Machine-learning estimates, not calculations

{"compound": "Ca(001) on PdCoO2(01−12) (delafossite structure)", "method": "ML-predicted r2SCAN+rVV10", "remark": "this method has passed no lab check, and failed one on pairs that react", "work of separation [J/m²]": 2.54}